Surrogate-model predictions

ML-predicted r2SCAN meta-GGA predicts that In(i) migration in 4H-SiC (space group #186) (q=+1) has a migration barrier of 2.23 eV.